Mg$_5$Sn$_{15}$Te$_{12}$Se$_8$ (space group #147) by ML-r2SCAN+rVV10 → modulus of elasticity in shear 24 GPa